Estimated by a model fitted to DFT

- monoclinic hafnium(IV) oxide, beryllium on the hafnium site adjacent to tungsten on the hafnium site: surrogate HSE06 hybrid DFT (remark: shallow levels aren't counted) (-/2-) thermodynamic transition level above the valence band edge 4.08 eV
- 3C-carborundum, nitrogen on the carbon site adjacent to zinc on the carbon site: ML-predicted HSE06 hybrid DFT (remark: shallow levels aren't counted) (2+/+) thermodynamic transition level above the valence band edge 0.19 eV
- α-aluminum(III) oxide, beryllium on the aluminum site adjacent to lanthanum on the aluminum site: surrogate HSE06 hybrid DFT (remark: shallow levels aren't counted) (+/0) thermodynamic transition level above the valence band edge 1.2 eV